{"compound": "BaAl2Te4(100)/calcium fluoride (111) heterointerface", "method": "ML-r2SCAN+rVV10 with HSE06 band edges", "valence band step from CaF2 to BaAl2Te4 [eV]": 4.46}